Machine-learning estimates for known or invented materials (not simulated directly)

ML-HSE06 gives CsK<sub>4</sub>RbTa<sub>2</sub>Se<sub>8</sub> (Ama2, no. 40) a refractive index of 1.95.